Estimated by a model fitted to DFT

compound; space group; case; functional; remark; result
N4Si3; P6_3/m; Ba hopping between interstitial positions, β-phase, doubly positive; surrogate HSE06; -; migration barrier 0.2 eV
monoclinic HfO2; -; (As_O + Ti_Hf) complex; ML-HSE06; -; binding energy (positive if they attract) (Fermi level at the host's own trapped hole's level) -0.6 eV
cubic BAs; F-43m; interstitial Cl next to interstitial Fe; surrogate HSE06; shallow levels aren't counted; transition level above valence band (0/-1) 1.48 eV
θ-Al2O3; C2/m; N on O's site next to Sb on Al's site; ML-predicted HSE06; -; binding energy (positive if they attract) (N_O(-1) + Sb_Al(0) → N_O–Sb_Al(-1)) 0.58 eV
monoclinic O2Zr; P2_1/c; (F_O + Fe_Zr) complex; ML-predicted HSE06; shallow levels aren't counted; transition level above valence band (+1/0) 0.97 eV
wurtzite AlN; -; (S_N + Y_Al) complex; estimated HSE06; -; binding energy (positive if they attract) (between neutral defects) 0.17 eV
alpha-quartz SiO2; P3221; Re on Si's site next to interstitial N; ML-estimated HSE06; -; binding energy (positive if they attract) (Re_Si(+1) + N_i(+1) → Re_Si–N_i(+2)) 0.71 eV
β-Ga2O3; -; (W_Ga + Y_Ga) complex; estimated HSE06; shallow levels aren't counted; transition level above valence band (+3/+2) 1.8 eV
rutile GeO2; -; (O_Ge + Be_i) complex; estimated HSE06; shallow levels aren't counted; transition level above valence band (+3/+2) 0.27 eV
rhombohedral AlLaO3; -; (B_Al + B_Al) complex; ML-HSE06; -; binding energy (positive if they attract) (B_Al(+1) + B_Al(+1) → B_Al–B_Al(+2)) 0.6 eV
zinc-blende InP; -; (Sc_In + Si_In) complex; surrogate HSE06; -; binding energy (positive if they attract) (between neutral defects) -0.01 eV
BN; F-43m; Pt hopping between interstitial positions, zinc-blende, doubly positive; ML-predicted r2SCAN; -; migration barrier 2.39 eV
4H-SiC; P63mc; As on C's site next to Be on Si's site; ML-predicted HSE06; -; binding energy (positive if they attract) (Fermi level at the conduction band's bottom) 1.93 eV
tetragonal O3SrTi; -; (Ag_Ti + Cl_O) complex; ML-HSE06; shallow levels aren't counted; transition level above valence band (+1/0) 0.61 eV
ZnS; F-43m; As migration by the interstitial mechanism, zinc-blende, charge +3; ML-predicted r2SCAN; -; migration barrier 1.18 eV
hafnon (HfO4Si); -; (Al_Si + V_Hf) complex; ML-HSE06; shallow levels aren't counted; transition level below conduction band (+2/+1) 6.92 eV
copper oxide (Cu2O); Pn-3m; (F_i + Ni_i) complex; ML-HSE06; shallow levels aren't counted; transition level below conduction band (0/-1) 0.64 eV
C; Fd-3m; (B_C + Mn_i) complex; estimated HSE06; -; binding energy (positive if they attract) (B_C(-1) + Mn_i(+1) → B_C–Mn_i(0)) 1.59 eV
rutile SnO2; P42/mnm; N on O's site next to P on O's site; ML-predicted HSE06; -; binding energy (positive if they attract) (N_O(0) + P_O(+2) → N_O–P_O(+2)) 2.71 eV
tin oxide (SnO); P4/nmm; W hopping between interstitial positions, tetragonal, net charge 0; surrogate HSE06; -; migration barrier 1.27 eV
diamond cubic Si; Fd-3m; (Ag_Si + Sb_Si) complex; ML-HSE06; shallow levels aren't counted; transition level above valence band (0/-1) 0.79 eV
wurtzite BeO; -; (Ge_Be + La_Be) complex; surrogate HSE06; shallow levels aren't counted; transition level below conduction band (-2/-3) 0.67 eV
zinc-blende AlAs; F-43m; (B_Al + Fe_i) complex; surrogate HSE06; -; binding energy (positive if they attract) (B_Al(0) + Fe_i(0) → B_Al–Fe_i(0)) 0.17 eV
wurtzite ZnO; P63mc; Hf on Zn's site next to interstitial Cl; ML-estimated HSE06; -; binding energy (positive if they attract) (between neutral defects) -0.74 eV
zinc-blende AsGa; -; complex of Na substituting for Ga and vanadium in an interstitial position; ML-predicted HSE06; -; binding energy (positive if they attract) (Na_Ga(-2) + vanadium_i(+1) → Na_Ga–vanadium_i(-1)) 1.01 eV
2H-S2W; -; (Mg_W + Y_W) complex; surrogate HSE06; -; binding energy (positive if they attract) (Mg_W(0) + Y_W(0) → Mg_W–Y_W(0)) 1.43 eV
zinc-blende CdTe; -; (P_Te + Si_Cd) complex; estimated HSE06; -; binding energy (positive if they attract) (Fermi level at the valence band's top) 0.62 eV
ordered Hf0.5Zr0.5O2; Pc; (P_Hf + Cr_i) complex, ordered alloy structure; ML-estimated HSE06; -; binding energy (positive if they attract) (P_Hf(-1) + Cr_i(0) → P_Hf–Cr_i(-1)) 1.62 eV
cubic O3Y2; Ia-3; (B_Y + In_Y) complex; ML-estimated HSE06; shallow levels aren't counted; transition level above valence band (-2/-3) 5.52 eV
molybdenite (MoS2); P6_3/mmc; (Na_Mo + Sn_Mo) complex; ML-estimated HSE06; shallow levels aren't counted; transition level above valence band (-2/-3) 1.07 eV
wurtzite GaN; -; (As_N + Nb_Ga) complex; surrogate HSE06; -; binding energy (positive if they attract) (between neutral defects) 0.45 eV
2H-Se2W; -; (C_Se + F_Se) complex; estimated HSE06; shallow levels aren't counted; transition level above valence band (0/-1) 0.57 eV